Estimates from a network trained on simulations (not simulated directly):

Mg0.6Ti0.4O1.4 on MoS2 monolayer by ML-r2SCAN with hybrid band edges (remark: a learned potential made the glass; this method failed a lab check) -> CBO (Mg0.6Ti0.4O1.4 relative to MoS2) 2.24 eV